Ba3P2O8(0001) [R-3m]/ZnTe(110) [F-43m] | ML-r²SCAN+rVV10 with HSE06 band edges | valence band lineup (Ba3P2O8 measured from ZnTe) -0.03 eV
MgSb2O6(100) [P42/mnm]/AlGaAs2(001) [P-4m2] [zincblende (100)] | ML-r²SCAN+rVV10 with HSE06 band edges | valence band lineup (MgSb2O6 measured from AlGaAs2) -3.17 eV
Ga2O3(100) [C2/m]/LiCl(100) [Fm-3m] | ML-r²SCAN+rVV10 with HSE06 band edges | valence band lineup (Ga2O3 measured from LiCl) -0.36 eV
P-3m1 HfS2(0001) on Fd-3m Si(100) | ML-r²SCAN+rVV10 with HSE06 band edges | valence band lineup (HfS2 measured from Si) -0.80 eV
InGaP2(112) [P-4m2] [zincblende (110)]/Tl2PtCl6(100) [Fm-3m] | ML-r²SCAN+rVV10 with HSE06 band edges | valence band lineup (InGaP2 measured from Tl2PtCl6) 1.68 eV
TmOI(001) [P4/nmm]/CaGeN2(001) [I-42d] | ML-r²SCAN+rVV10 with HSE06 band edges (remark: 4f levels left out) | valence band lineup (TmOI measured from CaGeN2) -1.61 eV
LaCuOS(102) [P4/nmm]/ZrO2(100) [Pca21], fit 3 | ML-r²SCAN+rVV10 with HSE06 band edges | valence band lineup (LaCuOS measured from ZrO2) 3.18 eV
Fm-3m Na2Se(110) on Fm-3m RbH(110), fit 2 | ML-r²SCAN+rVV10 with HSE06 band edges | valence band lineup (Na2Se measured from RbH) 0.16 eV
K3Bi(10-10) [P63/mmc]/YScO3(110) [Pnma] | ML-r²SCAN+rVV10 with HSE06 band edges | valence band lineup (K3Bi measured from YScO3) 3.17 eV
CaCN2(01-12) [R-3m]/BaO(100) [Fm-3m] | ML-r²SCAN+rVV10 with HSE06 band edges | valence band lineup (CaCN2 measured from BaO) -0.50 eV
NdN(100) [Fm-3m]/CsAgO(100) [I4/m] | ML-r²SCAN+rVV10 with HSE06 band edges (remark: 4f levels left out) | valence band lineup (NdN measured from CsAgO) 1.96 eV
MgGeP2(001) [I-42d]/Sc2S3(001) [Fddd] | ML-r²SCAN+rVV10 with HSE06 band edges | valence band lineup (MgGeP2 measured from Sc2S3) 0.86 eV